crystal	space group	method	in-plane (ab) electron effective mass [mₑ]
ordered BAl0.5In0.5O3	R3	ML-r2SCAN+U	0.50
Ir3(SeO3)4F	P6_3	ML-r²SCAN	5.1